Machine-learning estimates, not calculations

polar orthorhombic hafnium(IV) oxide [No. 29], La_{Hf}–F_{O} center by ML-hybrid DFT (HSE06) → binding energy for F_{O}^+ + La_{Hf}^- ⇌ (F_{O}–La_{Hf})^0 (isolated defects minus complex) 0.44 eV